Approximate values: calculated results with some random noise added.

For C on O's site next to La on Zr's site in monoclinic ZrO2 (P21/c), the approximate DFT (r2SCAN) ΔE relative to the closest pair (lowest found, q = -3, d = 4.27 Å) is about -0.13 eV.
Approximate DFT (r2SCAN) puts the ΔE relative to the closest pair (lowest found, q = 0, d = 5.68 Å) for a substitutional Al impurity paired with a substitutional Sb impurity in diamond-cubic germanium (Fd3̄m) at 0.1 eV.
Within the approximate DFT (r2SCAN) approximation, the ΔE relative to the closest pair (lowest found, q = 0, d = 3.53 Å) for B substituting for Si paired with F substituting for O in alpha-quartz silica takes the value 2.0 eV.
Approximate DFT (r2SCAN) puts the ΔE relative to the closest pair (lowest found, q = +2, d = 5.13 Å) for Hf on In's site next to Zr on In's site in bixbyite In2O3 (Ia-3) at about 0.2 eV.
This section concerns B on Si's site next to C on N's site in Si2N2O (Cmc21) (remark: B_Si–C_N can rearrange into a lower defect), whose ΔE relative to the closest pair (lowest found, q = -2, d = 3.21 Å) in approximate DFT (r2SCAN) is about -0.2 eV.
Next is N on O's site next to N on O's site in rhombohedral LaAlO3 (R-3c), where approximate DFT (r2SCAN) puts the ΔE relative to the closest pair (lowest found, q = -2, d = 4.56 Å) at about -0.03 eV.
